C13H18N2O3Sn (P-1); ML-r²SCAN+rVV10 shifted to the HSE06 gap; onset of direct absorption at 10 per μm 3.25 eV
C$_{24}$H$_{32}$Cl$_{2}$N$_{8}$O$_{2}$Mn (P-1); ML-r²SCAN+rVV10 shifted to the HSE06 gap; onset of direct absorption at 10 per μm 5.90 eV
BaAgCrS3 (P21/m); ML-r²SCAN shifted to the HSE06 gap; onset of direct absorption at 10 per μm 2.50 eV
Cu$_{2}$Ir$_{2}$O$_{6}$S$_{2}$TiZr (P-1); ML-r²SCAN shifted to the HSE06 gap + spin-orbit coupling; onset of direct absorption at 10 per μm 1.93 eV